Approximate values from a learned model for possibly hypothetical materials

Within ML-r2SCAN, Au$_{5}$In$_{3}$ZrHfBa$_{2}$ (P4/mbm) is found to have a R(450 nm) of 50 %.
Within ML-r2SCAN, WIr5 (Amm2) is found to have a stiffness coefficient c$_{13}$ of 216 GPa.
Within ML-r2SCAN, ScCu$_{5}$O$_{6}$ (C2/m) is found to have a 700–1350 nm absorption cross section per volume of a sphere in water in the small-particle limit of 10 μm²/μm³.
ZnAg14Sn (P4/mmm) was studied in ML-r2SCAN, where its interband part of Im ε(ω) at a photon energy of 2 eV equals 4.9.
Within ML-r2SCAN, MnHg$_{2}$S$_{3}$ (Cc) (T/K = 300) is found to have an ω at 90% κ$_{ph}$ accumulation of 110 cm⁻¹.
The P vacancy (VP) in SnGa$_{2}$ZnP$_{4}$ (I$\bar{4}$2m) (under the most favorable growth conditions for the defect) was studied in ML-r2SCAN with HSE06 band edges (remark: further charges may be stable), where its formation energy at the VBM for charge state 0 equals 2.1 eV.
Within ML-r2SCAN+rVV10, Fr2NaGdCl6 (Pna21) is found to have a lattice vibrational free energy at 1000 K of -519 meV/atom.
Within ML-HSE06, Ti$_{3}$K$_{2}$O$_{7}$ (P2$_{1}$/m) is found to have a refractive index anisotropy (Δn) of 0.21.
Within ML-r2SCAN+U and HSE06, Sc$_{2}$CaO$_{6}$ (Amm2) is found to have a highest piezoelectric harvester figure of merit of 8.3 GPa.
Within ML-r2SCAN with HSE06 band edges, PtSb deposited on zinc oxide (0001) (remark: this method failed a lab check) is found to have a hole barrier height of 2.6 eV.
Within ML-r2SCAN, Ir$_{2}$NbTi$_{5}$Zr$_{2}$ (R$\bar{3}$m) is found to have an interband part of Im ε(ω) at a photon energy of 0.5 eV of 84.
Mo$_{5}$PtZr$_{8}$ (I$\bar{4}$) was studied in ML-r2SCAN, where its stiffness coefficient c$_{66}$ equals 34 GPa.